# Machine-learning estimates for known or invented materials (not simulated directly)

* Fm-3m LaH2(110) on R-3m CaCN2(01-12): ML-r²SCAN+rVV10 with HSE06 band edges (remark: this method failed a lab check) electron barrier 1.22 eV